Estimates for ideal, clean interfaces

film of trigonal Co<sub>2</sub>AlSi<sub>2</sub>(0001) on cubic V<sub>3</sub>Ge(100)
functional: ML-predicted r²SCAN+rVV10
work of separation: 3.86 J/m²

film of cubic Rb<sub>2</sub>O(110) on rhombohedral Y<sub>6</sub>WO<sub>12</sub>(01-12)
functional: ML-predicted r²SCAN+rVV10
work of separation: 1.64 J/m²